# Learned estimates of DFT results for real and hypothetical materials (not simulated directly)

We ran ML-r2SCAN meta-GGA on Ag2InZn3Al4Hf2 (space group P21/c, monoclinic) and found that its plasma energy is 4.0 eV.
We ran ML-r2SCAN meta-GGA on La2In3Cu3Si3Sn3 (space group P3m1, trigonal) and found that its plasma energy is 3.4 eV.
We ran ML-r2SCAN meta-GGA on Hf4RhZn (space group P4/mmm) and found that its plasma energy is 3.7 eV.
When V2Co21B6 (space group Fm-3m) is calculated with ML-r2SCAN meta-GGA, the plasma energy is 2.6 eV.
When Bi4AgRhY2 (space group P-4m2, tetragonal) is calculated with ML-r²SCAN+rVV10, the plasma energy is 4.5 eV.
We ran ML-r²SCAN+rVV10 on AlMnAg2Se4 (space group I-4, tetragonal) and found that its plasma energy is 1.8 eV.
When Ga3Ru4La (space group Pmmm, orthorhombic) is calculated with ML-r2SCAN meta-GGA, the plasma energy is 4.4 eV.
When GaFe3 (space group Pbca, orthorhombic) is calculated with ML-r2SCAN meta-GGA, the plasma energy is 4.4 eV.
When FeCa4O6 (space group P-4m2, tetragonal) is calculated with ML-r2SCAN meta-GGA, the plasma energy is 1.1 eV.
When In6TiSc5 (space group Immm, orthorhombic) is calculated with ML-r2SCAN meta-GGA, the plasma energy is 2.8 eV.
When NiFeSi4 (space group I41/amd, tetragonal) is calculated with ML-r²SCAN, from the Fermi surface, the mean free-carrier plasma frequency ωpl is 4.9 eV.
When ordered Zr3In0.5Al0.5 (space group Pm-3, cubic) is calculated with ML-r2SCAN meta-GGA, the plasma energy is 3.4 eV.
We ran ML-r²SCAN+rVV10 on Ni2YLaTe5 (space group P21/m, monoclinic) and found that its plasma energy is 2.1 eV.
When GaIr4Ba2Ge4 (space group Cmcm, orthorhombic) is calculated with ML-r2SCAN meta-GGA, the plasma energy is 2.4 eV.
When Ga3Zr3Y10Si7 (space group Cmcm, orthorhombic) is calculated with ML-r²SCAN, from the Fermi surface, the mean free-carrier plasma frequency ωpl is 1.6 eV.
When Al2Mg5Co (space group Amm2, orthorhombic) is calculated with ML-r2SCAN meta-GGA, the plasma energy is 3.6 eV.
We ran ML-r2SCAN meta-GGA on Ti2Fe5AlB2 (space group P4/mbm) and found that its plasma energy is 2.6 eV.
We ran ML-r2SCAN meta-GGA on ReMn3 (space group Cmcm, orthorhombic) and found that its plasma energy is 2.9 eV.
We ran ML-r2SCAN meta-GGA on Fe2Ga2Ag5 (space group C2/m, monoclinic) and found that its plasma energy is 4.8 eV.
We ran ML-r2SCAN meta-GGA on Al4Zn7Mn (space group P-3m1, trigonal) and found that its plasma energy is 5.1 eV.
We ran ML-r2SCAN meta-GGA on LaPtAuIn2 (space group P4/nmm) and found that its plasma energy is 4.5 eV.
When Ga2Nb11C3 (space group P-3, trigonal) is calculated with ML-r2SCAN meta-GGA, the plasma energy is 2.6 eV.
When Pt3Ga6Nb6BeMn4 (space group P63/mmc, hexagonal) is calculated with ML-r2SCAN meta-GGA, the plasma energy is 1.7 eV.
We ran ML-r2SCAN meta-GGA on Ga2Al (space group Cmce, orthorhombic) and found that its plasma energy is 8.1 eV.